## La10Te3S10O2 (R-3m, No. 166)
ML-r2SCAN+rVV10 results
CBM effective mass: 1.24 m0

## Mg2ZnIr5B2(0001) (P-6m2, No. 187)
an ML model of the study of adsorption in HSE06 (starting from r2SCAN+rVV10's structures) results
ΔE_S* (HSE06): -2.34 eV

## La3Co9Se11 (P3m1, No. 156), Se vacancy diffusion, path: the easiest
ML-r2SCAN on a learned potential's paths results
E_m: 1.20 eV

## nickel (Ni), V in dilute solid solution
ML-r2SCAN meta-GGA results
enthalpy of solution from the pure element: -0.87 eV

## tantalum dioxychloride (TaO2Cl) (Pnma, No. 62)
ML-r2SCAN+D4 results
predicted E_g: 3.20 eV

## Ag2BeSiSe4 (I-4, No. 82), substitutional Al on the Si site (Al_{Si}), in the growth that favours it most
ML-r2SCAN with HSE06 band edges results
remark: further charges may be stable
defect formation energy at mid-gap: -0.14 eV

## Sr on GaN(0001)
ML-r2SCAN with HSE06 band edges results
remark: this method failed a lab check
electron injection barrier: 0.40 eV

## Sr4AsNSe(103) (I4mm, No. 107), from the bulk band edges
ML-r2SCAN meta-GGA results
ionization energy: 1.98 eV

## AlNbO4 (I41md)
ML-r2SCAN+U results
predicted E_g: 2.62 eV

## AlAs1−xPx (x = 0.9375)/GaAs1−xPx (x = 0.9375) heterostructure on a (001) GaAs substrate
ML-HSE06+SOC results
remark: this method failed a lab check
E_c(second layer) - E_c(first layer): 0.34 eV

## TlSbF6 (R-3)
ML-r2SCAN meta-GGA results
predicted E_g: 4.88 eV

## ML MoS2/NbS2 interface
ML-r2SCAN+rVV10 with HSE06 band edges results
remark: this method failed a lab check
electron injection barrier: 1.74 eV